Li3SnAs3Sr6Se (R3) / ML-DFT (r2SCAN) / elastic shear modulus: 26.3 GPa
Rb2Li4U2S9 (Cmcm) / ML-DFT (r2SCAN) / electronic contribution to the dielectric constant from r2SCAN: 5.48
cubic carbon (111) on orthorhombic InGaN2 (010) [wurtzite (10-10)] / ML-r²SCAN+rVV10 (remark: this method failed a lab check) / interfacial work of separation: 3.37 J m-2
Pm-3m BaZrO3(110) on F-43m BN(100) / ML-r²SCAN+rVV10 (remark: this method failed a lab check) / interfacial work of separation: 2.74 J m-2
trigonal hafnium ditelluride (0001)/cubic zinc sulfide (100) Schottky contact, coincidence cell 2 / ML-r²SCAN+rVV10 with HSE06 band edges (remark: this method failed a lab check) / n-type SBH: 2.70 eV
LaCuIn2 (P4/mmm) / ML-DFT (r2SCAN) / plasma frequency: 4.93 eV
Al2PbO5 (Cmcm) / ML-DFT (r2SCAN) / electronic part of the relative permittivity (ε_el): 3.98
Li3NbO4 (I4/mmm) / ML-r²SCAN+rVV10 / bulk elastic modulus: 133 GPa
Cu2BeSnSe4 (I-42m), point defect Be_{Cu} / ML-hybrid DFT (HSE06) (remark: further charges may be stable) / (+1/0) thermodynamic transition level above the valence band edge: 0.72 eV
crystalline palladium gate on a-Al2O3, with 7 interfacial O atoms per nm² / ML-DFT (r2SCAN) (remark: a learned potential made the glass) / work of separation W_sep without relaxation: 1.46 J m-2
non-crystalline Ga44S56 (at.%) / ML-r²SCAN with HSE06's shift (remark: a learned potential made the glass; this method failed a lab check) / estimated E_Tauc: 2.45 eV
Ge2SeS (P21/m) / ML-DFT (r2SCAN) (remark: without LO-TO splitting) / highest Γ-point phonon frequency: 309 cm^-1
Sc2O3 (scandium oxide) (C2/m), (001) surface, from the bulk band edges / ML-hybrid DFT (HSE06) / ionization potential (IP): 7.53 eV
Y5Ga4 (C2/m) / ML-DFT (r2SCAN) / bulk elastic modulus: 65 GPa
C10H16Lu2Mo4N2S22 (C2) / ML-hybrid DFT (HSE06) / estimated E_g: 2.49 eV
non-crystalline Ga18Si26Te43Se13 (at.%) / ML-r²SCAN+D3 (remark: a learned potential made the glass) / estimated bandgap energy with band tails omitted: 1.49 eV
Cu3Sb2 (P-3) / ML-DFT (r2SCAN) / elastic shear modulus: 25.2 GPa
InAgCr2O8 (Pc) / ML-DFT (r2SCAN) (remark: without LO-TO splitting) / highest Γ-point phonon frequency: 987 cm^-1
LaAg2Sb2 (Cm) / ML-hybrid DFT (HSE06) / estimated E_g: 0.00 eV
AgGaOS (I212121), point defect Va_{O} / ML-DD-RSH-CAM (remark: further charges may be stable) / (0/-1) thermodynamic transition level above the valence band edge: 2.18 eV
YMnPd6(103) surface (P4/mmm) / ML-DFT (r2SCAN) / E_surf: 1.56 J m-2
amorphous Ti60Nb22Bi18 oxide / ML-r²SCAN+rVV10 (remark: a learned potential made the glass) / elastic modulus: 96 GPa
C3H10Cl5Cd2N (P-1) / ML-r²SCAN+rVV10 / effective hole mass: 6.5 m_0
non-crystalline (HfO2)0.467(SnO2)0.446(In2O3)0.049(La2O3)0.038 / ML-r²SCAN+rVV10 (remark: a learned potential made the glass) / formation energy per atom (E_form): -2.74 eV per atom